Estimates, from a fitted model

Columns: ML-estimated shear modulus [GPa]; ML-estimated Debye temperature Θ_D [K]
Cu3Sc4O9 = 61 506
Mg3Sc2Si3O12 = 84 735
Cu2S4Sn [Pnma] = 23.0 273
CaGd2Rh2O7 = 76 422
V2InB2 = 123 586
LaTe1.94S0.06 = 28.3 212
C2GeZr3 = 116 560
Ni4Sb8.86Sn3.14 [Im-3, No. 204] = 40.3 237